Formula, Space group, Functional, Result
ZnSnTeO6, P42nm, ML-DFT-r2SCAN, shear modulus of elasticity 87 GPa
Hg3 K1 S8 Ta1 Zn1, "C2/c, No. 15", ML-r2SCAN+rVV10 and HSE06, electronic dielectric constant 5.46